Mg2TaMo3O12 (space group Cc) / ML-r2SCAN+U and PBEsol+U / total infrared absorption intensity: 26427 km/mol
RbY(SO3)Cl2 (space group P-1) / ML-DFT (r2SCAN) / total infrared absorption intensity: 3628 km/mol
NiFeSnF6 (space group C2) / ML-r2SCAN+U and HSE06 / total infrared absorption intensity: 2528 km/mol
MgRhF6 (space group R-3) / ML-PBEsol+U / total infrared absorption intensity: 2484 km/mol
BaGdAlTe4 (space group Pc) / ML-r2SCAN+rVV10 and r2SCAN / total infrared absorption intensity: 1501 km/mol
TiSr3RuO6 (space group R-3c) / ML-r2SCAN and HSE06 / total infrared absorption intensity: 9995 km/mol
C3H5N3S (space group P21/c) / ML-r2SCAN+rVV10 and r2SCAN / total infrared absorption intensity: 3276 km/mol
NaMgVO4 (space group Pnma) / ML-DFT (r2SCAN) / total infrared absorption intensity: 4244 km/mol
Pb3ZrGe2O9 (space group Cm) / ML-DFT (r2SCAN) / total infrared absorption intensity: 16236 km/mol
BaV2SiO8 (space group P-3) / ML-DFT (r2SCAN) / total infrared absorption intensity: 12483 km/mol
Sr4Ca2YZr2N9 (space group P-1) / ML-DFT (r2SCAN) / total infrared absorption intensity: 20158 km/mol
K3La2(BO3)3 (space group Amm2) / ML-DFT (r2SCAN) / total infrared absorption intensity: 12464 km/mol